Neural-network predictions (not calculations).

With ML-r2SCAN meta-GGA, we obtain for Nb₈Ga₁₂SiAg₃ [#164] a ΔHf of -0.29 eV/atom.